# Machine-learning estimates (not simulated directly)

LiMn<sub>5</sub>Cl<sub>12</sub> (space group R-3m, rhombohedral) by ML-r2SCAN+U+rVV10 => estimated E<sub>gap</sub> 0.00 eV